Learned estimates of DFT results for possibly hypothetical materials (not simulated directly):

We ran ML-r2SCAN with HSE06 band edges on Na on Pt's site in Na2La2PtO6 in P-6 (in the growth that favours it most) (remark: further charges may be stable) and found that its formation energy (EF = Eg/2) is 0.7 eV.

We ran ML-r2SCAN with HSE06 band edges on an O atom occupying a P lattice site in CuB3P2Se2 in P-4m2 (Δμ at the growth limit of lowest defect ΔHf) (remark: further charges may be stable) and found that its formation energy (EF = Eg/2) is 3.5 eV.

We ran an ML model of the study of a defect (r2SCAN+rVV10, against HSE06's band edges) on a Fe atom occupying a Bi lattice site in Bi2OSe2 in P4/nmm (remark: further charges may be stable) and found that its defect formation enthalpy at mid-gap EF under the growth conditions most favourable to the defect is 1.5 eV.

When a Sb vacancy defect in Zn2Ge2SbP3 in C2 (Δμ at the growth limit of lowest defect ΔHf) is calculated with ML-r2SCAN with HSE06 band edges (remark: further charges may be stable), the formation energy (EF = Eg/2) is 1.4 eV.

When a N atom occupying an O lattice site in ordered Mg0.5Zn0.5O in I-42d (Δμ at the growth limit of lowest defect ΔHf) is calculated with ML-r2SCAN+rVV10 with HSE06 band edges (remark: further charges may be stable), the formation energy (EF = Eg/2) is 2.8 eV.

When a Ba atom occupying a Zn lattice site in SrCaZnP2 in Cmc21 (Δμ at the growth limit of lowest defect ΔHf) is calculated with ML-r2SCAN with HSE06 band edges (remark: further charges may be stable), the formation energy (EF = Eg/2) is 2.4 eV.

When a Ba atom occupying an O lattice site in zinc uranate in Pbcm (Δμ at the growth limit of lowest defect ΔHf) is calculated with ML-r2SCAN with HSE06 band edges (remark: further charges may be stable), the formation energy (EF = Eg/2) is 3.8 eV.

We ran an ML model of the study of a defect (r2SCAN, against HSE06's band edges, with one trapped carrier's self-interaction removed) on Ni on Sn's site in Sn7GeO16 in Immm (remark: further charges may be stable) and found that its defect formation enthalpy at mid-gap EF under the growth conditions most favourable to the defect is 2.1 eV.